Estimated by a model fitted to DFT

## WN(0001)/InTaO$_4$(110) stack
surrogate r²SCAN+rVV10 results
remark: this method failed a lab check: work of separation
work per unit area to separate the interface into two free surfaces: 2.26 J/m2

## PdSi(101)/Sc$_2$C(10-10) stack
surrogate r²SCAN+rVV10 results
work per unit area to separate the interface into two free surfaces: 2.16 J/m2

## P6/mmm NdGa2(0001) on Fm-3m ZrO2(111)
surrogate r²SCAN+rVV10 results
remark: this method failed a lab check: work of separation
work per unit area to separate the interface into two free surfaces: 1.44 J/m2

## P-4m2 Ga2AsP(001) [zincblende (100)] on I-4 ZnIn2Se4(100)
surrogate r²SCAN+rVV10 results
work per unit area to separate the interface into two free surfaces: 0.62 J/m2

## Ir$_2$Si(001)/Ir$_3$Si(101) stack
surrogate r²SCAN+rVV10 results
work per unit area to separate the interface into two free surfaces: 4.19 J/m2

## SrPd$_2$(100)/LiH(100) stack
surrogate r²SCAN+rVV10 results
remark: this method failed a lab check: work of separation
work per unit area to separate the interface into two free surfaces: 1.37 J/m2

## YIr$_2$(100)/ThN(100) stack
surrogate r²SCAN+rVV10 results
work per unit area to separate the interface into two free surfaces: 3.19 J/m2

## hexagonal Co(10-10)/V$_6$Si$_5$(010) stack
surrogate r²SCAN+rVV10 results
work per unit area to separate the interface into two free surfaces: 4.45 J/m2

## monoclinic MoO$_2$(100)/KLaTe$_2$(0001) stack
surrogate r²SCAN+rVV10 results
remark: this method failed a lab check: work of separation
work per unit area to separate the interface into two free surfaces: 0.29 J/m2

## Fm-3m VN(100) on Fm-3m InTe(100)
surrogate r²SCAN+rVV10 results
work per unit area to separate the interface into two free surfaces: 0.77 J/m2

## Im-3m Ta(110) on R-3m SrZrN2(10-14)
surrogate r²SCAN+rVV10 results
remark: this method failed a lab check: work of separation
work per unit area to separate the interface into two free surfaces: 1.93 J/m2

## ScGe(010)/HfGeTe$_4$(010) stack
surrogate r²SCAN+rVV10 results
remark: this method failed a lab check: work of separation
work per unit area to separate the interface into two free surfaces: 0.89 J/m2

## SrHg(111)/TbMg(111) stack
surrogate r²SCAN+rVV10 results
work per unit area to separate the interface into two free surfaces: 2.26 J/m2

## P4/nmm CaHCl(001) on Pa-3 RuSe2(100)
surrogate r²SCAN+rVV10 results
work per unit area to separate the interface into two free surfaces: 0.26 J/m2

## Ta(110) on a ZnF$_2$(100) substrate
surrogate r²SCAN+rVV10 results
remark: this method has passed no lab check, and failed one on pairs that react
reversible work per unit area to separate the interface into two free surfaces: 2.32 J/m2

## TiN(001) on a TaN-terminated ε-TaN-type TaN(11−21) substrate
surrogate r²SCAN+rVV10 results
remark: this method has passed no lab check, and failed one on pairs that react
reversible work per unit area to separate the interface into two free surfaces: 2.49 J/m2

## Pd$_4$S(100)/Al$_4$C$_3$(0001) stack
surrogate r²SCAN+rVV10 results
remark: this method failed a lab check: work of separation
work per unit area to separate the interface into two free surfaces: 2.37 J/m2

## Nb$_5$Si$_3$(101)/RbTmO$_2$(0001) stack
surrogate r²SCAN+rVV10 results
remark: this method failed a lab check: work of separation
work per unit area to separate the interface into two free surfaces: 0.47 J/m2

## P2/c ZnWO4(110) on P21/m PbTi3O7(001)
surrogate r²SCAN+rVV10 results
work per unit area to separate the interface into two free surfaces: 1.28 J/m2

## P63/mmc Ti3Al(0001) on R-3m Ba3Nb2O8(0001)
surrogate r²SCAN+rVV10 results
remark: this method failed a lab check: work of separation
work per unit area to separate the interface into two free surfaces: 1.09 J/m2

## 1T'-MoTe$_2$(001)/SrMg(100) stack
surrogate r²SCAN+rVV10 results
work per unit area to separate the interface into two free surfaces: 1.22 J/m2

## Ru$_7$B$_3$(10-10)/CuBSe$_2$(103) stack
surrogate r²SCAN+rVV10 results
remark: this method failed a lab check: work of separation
work per unit area to separate the interface into two free surfaces: 2.22 J/m2

## P6/mmm ZrB2(0001) on Cmcm Hf3AlN(021)
surrogate r²SCAN+rVV10 results
work per unit area to separate the interface into two free surfaces: 6.51 J/m2

## FeNi(101)/hexagonal MoS$_2$(0001) stack
surrogate r²SCAN+rVV10 results
remark: this method failed a lab check: work of separation
work per unit area to separate the interface into two free surfaces: 1.28 J/m2